A fitted model's guesses for real and hypothetical materials

We ran ML-DFT (r2SCAN) on VOF3 (P212121) and found that its largest thickness coupling k2 is 1.81 %.

When BaRh2Mn2 (I4/mmm) is calculated with ML-DFT (r2SCAN), the largest spin moment within a sphere is 3.91 μB.